Machine-learning estimates, not calculations

We ran estimated HSE on a complex of substitutional B on the In site and substitutional Mg on the Zn site in monoclinic InGaZnO₄ [P2/m, no. 10] (ordered alloy) (remark: shallow levels aren't counted) and found that its transition level below conduction band (+1/0) is 2.63 eV.
When As on Si's site next to O on Si's site in α-quartz SiO2 [P3221] is calculated with estimated HSE (remark: shallow levels aren't counted), the transition level below conduction band (0/-1) is 3.91 eV.
We ran ML-predicted HSE on a complex of substitutional Re on the Si site and an interstitial Cu atom in orthorhombic Si₂N₂O [Cmc2₁, no. 36] (remark: shallow levels aren't counted) and found that its transition level below conduction band (+1/0) is 3.18 eV.
When a complex of substitutional C on the As site and an interstitial Be atom in cubic GaAs is calculated with ML-estimated HSE (remark: shallow levels aren't counted), the transition level below conduction band (+1/-1) is 0.04 eV.
When a complex of substitutional Cl on the O site and substitutional Si on the Y site in cubic Y₂O₃ is calculated with estimated HSE (remark: shallow levels aren't counted), the transition level below conduction band (+2/0) is 1.26 eV.
When a complex of substitutional Nb on the Al site and substitutional Ti on the Al site in sapphire (Al₂O₃) is calculated with ML-estimated HSE (remark: shallow levels aren't counted), the transition level below conduction band (+1/0) is 3.22 eV.
When Ti on W's site next to a vacancy of W in 2H-WS2 [P63/mmc] is calculated with estimated HSE (remark: shallow levels aren't counted), the transition level below conduction band (0/-1) is 1.45 eV.
When a complex of a substitutional O impurity and a substitutional Si impurity in diamond-cubic Ge is calculated with estimated HSE (remark: shallow levels aren't counted), the transition level below conduction band (-1/-2) is 0.04 eV.
We ran ML-HSE on a complex of substitutional Al on the Hf site and substitutional Te on the O site in baddeleyite-type HfO₂ (remark: shallow levels aren't counted) and found that its transition level below conduction band (+1/-1) is 3.26 eV.
When a complex of substitutional F on the O site and substitutional Si on the O site in monoclinic ordered Hf₀.₅Zr₀.₅O₂ [Pc, no. 7] (ordered alloy) is calculated with ML-HSE (remark: shallow levels aren't counted), the transition level below conduction band (+1/-1) is 2.34 eV.
We ran ML-estimated HSE on a complex of substitutional Mn on the W site and a vacancy on the Se sublattice in 2H-WSe₂ (remark: shallow levels aren't counted) and found that its transition level below conduction band (0/-1) is 0.57 eV.
We ran estimated HSE on a complex of substitutional Zr on the Si site and an interstitial Mn atom in beta-Si₃N₄ (remark: shallow levels aren't counted) and found that its transition level below conduction band (-2/-3) is 0.11 eV.
When a complex of substitutional Ag on the Zn site and substitutional C on the Te site in zincblende ZnTe is calculated with estimated HSE (remark: shallow levels aren't counted), the transition level below conduction band (-1/-2) is 1.72 eV.
We ran ML-estimated HSE on a complex of substitutional Y on the Ca site and an interstitial Li atom in fluorite CaF₂ (remark: shallow levels aren't counted) and found that its transition level below conduction band (+2/0) is 1.44 eV.
We ran ML-predicted HSE on a complex of substitutional Cl on the O site and substitutional Sc on the Ce site in cubic CeO₂ (remark: shallow levels aren't counted) and found that its transition level below conduction band (+2/0) is 2.65 eV.